Machine-learned estimates follow: all values approximate what the named method would give, and none is a calculation or measurement. Some random noise has been added.

Note on the nearest-neighbour pair of an interstitial Cr atom and Sb substituting for Si in silicon: pair stabilization energy (energy saved by combining two neutral defects into a neutral complex) with ML-HSE06 is about 0.06 eV.
When the BiSi2V cluster in Ge (Fd-3m) (remark: all defects neutral) is treated with ML-HSE06, the cumulative binding energy is about 2.01 eV.
ML-HSE06 puts the neutral-interstitial binding energy for the Nb_i defect attached to a vacancy decorated with three Sn on adjacent substitutional sites in germanium at 2.19 eV.
For the pairwise binding energy of the 1NN complex of Au on a host lattice site with Ga occupying one Si site in silicon (remark: all defects neutral), ML-HSE06 yields 0.3 eV.
This section concerns SiGe with substitutional Be on the Si site sitting right next to the Pd_Ge substitutional defect, whose association energy (energy released on pairing, with all species neutral) in ML-HSE06 is about 0.6 eV.
If you need the defect-pair binding energy for the Ru-on-Si substitution immediately neighbouring a single Se atom replacing Si in SiGe (remark: all defects neutral), ML-HSE06 gives 1.8 eV.
Checked the ML-HSE06 pair dissociation energy (energy needed to split the neutral pair into isolated neutral defects) for Cr substituting for Ge immediately neighbouring a single N interstitial in germanium and got 2.58 eV.
The association energy (energy released on pairing, with all species neutral) obtained with ML-HSE06 for a vacancy on the Si sublattice as a nearest neighbour of substitutional W on the Si site in SiGe, ordered as zinc blende (the real alloy is random) is 2.2 eV.
For the O_i defect attached to a single Se3V defect in Si (Fd-3m) (remark: all defects neutral), the interstitial trapping energy expected from ML-HSE06 is about 1.2 eV.
Based on ML-HSE06, the pair binding energy (energy of the isolated neutral defects minus that of the neutral pair) for the nearest-neighbour pair of the Na_i defect and Be occupying one Ge site in SiGe (F-43m) is estimated at 1.5 eV.
The defect-pair binding energy obtained with ML-HSE06 for the first-neighbour pair formed by an interstitial Cl atom and As on a host lattice site in Ge (remark: all defects neutral) is 0.4 eV.
Going by ML-HSE06, the stepwise interstitial binding energy for one Al atom in an interstitial position added to a vacancy with two N on neighbouring lattice sites in Si (remark: all defects neutral) should be about 3.63 eV.
As for Y occupying one Ge site and the Na_i defect side by side in SiGe (F-43m), the neutral binding energy (referenced to the two isolated neutral defects, positive if pairing is favoured) with ML-HSE06 comes out at 1.64 eV.
The interstitial detachment energy (cost of moving the added interstitial far from the cluster, all species neutral) that ML-HSE06 assigns to a single Co interstitial bound to the vacancy-dopant cluster Sn2V in Ge (Fd-3m) is 2.7 eV.
What does ML-HSE06 give for the pairing energy (isolated neutral defects minus neutral pair, positive if bound) of one Sc atom in an interstitial position next to a substitutional Ca atom in Si? 3.0 eV.
Here the pairing energy (isolated neutral defects minus neutral pair, positive if bound) for substitutional H on the Si site and Nb substituting for Ge on neighbouring sites in SiGe (F-43m) is given by ML-HSE06 as 2.71 eV.
Evaluating the capture energy (drop in energy on adding one neutral interstitial to the neutral cluster) for interstitial Li added to the Ga4V cluster in germanium with ML-HSE06 gives 1.3 eV.
For reference, the ML-HSE06 binding energy (separated minus paired, all defects neutral) for SiGe, ordered as zinc blende (the real alloy is random) with an interstitial Hf atom sitting right next to a single F atom replacing Ge is about 3.15 eV.
